ML-r²SCAN+rVV10 gives a-Li24C45H31 (at.%, ρ = 2.998 g/cm³) (remark: a learned potential made the glass) a formation energy of 0.15 eV/atom.

ML-r²SCAN with hybrid band edges gives the a-Zn0.7B0.3O0.84N0.21/4H-SiC interface (remark: a learned potential made the glass; this method failed a lab check) an electron barrier of -0.77 eV.

ML-r²SCAN and HSE06 predicts that CuMgV2O7 [P-1] has a static permittivity of 9.7.

ML-r²SCAN predicts that a-Te0.79Sc0.21O1.378N0.345 (remark: a learned potential made the glass) has an estimated gap with tail states of 2.11 eV.

ML-HSE predicts that the (101) surface of TlAlS2 [I-42d] (from the bulk band edges) has an ionization potential of 6.05 eV.

ML-r²SCAN, with HSE06's ε∞ predicts that MgSnO3 [Cmcm] has a static permittivity of 24.5.

ML-r²SCAN with HSE06 band edges predicts that an oxygen-site vacancy (V(O)) in Cu2B2O5 [P-1] (remark: further charges may be stable) has a transition level above valence band (0/-1) of 3.05 eV.

ML-r²SCAN gives Na3Mg2SbS6 [C2/m] a hole mass of 1.53 m_e.

ML-HSE06 + SOC predicts that the In0.4375Al0.375Ga0.1875As/GaAs1−xPx (x = 0.4375) interface, strained to GaP (001) (remark: this method failed a lab check) has a hole barrier from the first layer into the second of 0.22 eV.

ML-HSE gives the (110) surface of CuTi2O5 [Cmcm] (from the bulk band edges) an ionization potential of 7.36 eV.

ML-r²SCAN gives LiLa3In5Pd4 [Cmme] (remark: without LO-TO splitting) a top optical phonon of 248 cm⁻¹.

ML-r²SCAN gives PtCo [Pm-3m] a mean linear thermal expansion at 300 K of 11.8 ppm/K.

ML-HSE predicts that the (010) surface plane of BaRa2Ru6O15 [Fdd2] (from the bulk band edges) has an ionization potential of 4.70 eV.

ML-r²SCAN+rVV10 gives a Cu3Sn(001)/LaNi2(110) junction (remark: this method failed a lab check) a work of separation of 2.62 J/m².

an ML model of a dielectric-dependent hybrid + SOC predicts that the PbTiO3/KNbO3 interface, strained to AgTaO3 (001) (remark: this method failed a lab check) has a hole barrier from the first layer into the second of 1.08 eV.

ML-r²SCAN gives Pb2NdGa3O8 [Pn-3m] (remark: without LO-TO splitting) a top optical phonon of 825 cm⁻¹.